Machine-learning estimates, not calculations

[ML-estimated HSE06] 3C-SiC [F-43m], vacancy of C next to interstitial Na (remark: shallow levels aren't counted): transition level above valence band (+3/+2) = 0.94 eV
[estimated HSE06] monoclinic ZrO2 [#14], Ca-vacancy pair (Ca_{Zr}–V_{Zr}): binding energy (positive if they attract) (Ca_Zr(-2) + v_Zr(-4) → Ca_Zr–v_Zr(-6)) = -1.05 eV
[estimated HSE06] 2H-MoS2, Re-Cl pair (Re_{Mo}–Cl_{i}): binding energy (positive if they attract) (Re_Mo(+1) + Cl_i(0) → Re_Mo–Cl_i(+1)) = 0.24 eV
[ML-HSE06] quartz-type GeO2, F-Mo pair (F_{O}–Mo_{Ge}): binding energy (positive if they attract) (F_O(+1) + Mo_Ge(0) → F_O–Mo_Ge(+1)) = 0.77 eV